Task: estimate the ML-r²SCAN result for a HfPd gate electrode on Al$_{2}$O$_{3}$ (remark: a learned potential made the glass).
Answer: unrelaxed work of separation 2.7 J/m²

Task: estimate the ML-r2SCAN+rVV10 with HSE06 band edges result for TlErS$_{2}$ (0001) (R$\bar{3}$m)/ScGaS$_{2}$ (100) (Pnma) (remark: 4f levels left out).
Answer: valence offset (film less substrate) 1.2 eV